Machine-learning estimates, not calculations

- Ta₄AlC₃ (0001)/GaP (110): ML-r²SCAN+rVV10 (remark: this method failed a lab check: work of separation) work of separation 3 J/m²
- Co₂FeSi (100)/Cu₂ZnSnS₄ (100): ML-r²SCAN+rVV10 (remark: this method failed a lab check: work of separation) work of separation 2.4 J/m²
- Ta₃N₅ (001)/RbErO₂ (0001): ML-r²SCAN+rVV10 work of separation 0.5 J/m²
- V₃B₄ (001)/OsP₂ (101): ML-r²SCAN+rVV10 (remark: this method failed a lab check: work of separation) work of separation 4.4 J/m²
- Pb (111)/RuO₂ (100) stack: ML-r²SCAN+rVV10 (remark: this method has passed no lab check, and failed one on pairs that react) work of separation 1.1 J/m²
- cubic TaN (100)/CdZnTe₂ (112) [zincblende (110)]: ML-r²SCAN+rVV10 (remark: this method failed a lab check: work of separation) work of separation 0.8 J/m²
- Y₂C (0001)/NdCd (111): ML-r²SCAN+rVV10 work of separation 1.8 J/m²
- Ba(110) on TaN-ended Ta2N(−12−11) (ε-Fe2N structure): ML-r²SCAN+rVV10 (remark: this method has passed no lab check, and failed one on pairs that react) work of separation 1.7 J/m²